Learned estimates of DFT results (not calculations).

ML-r2SCAN+U run on LiMgMoF6 in P-31c finished: enthalpy of formation = -3.24 eV per atom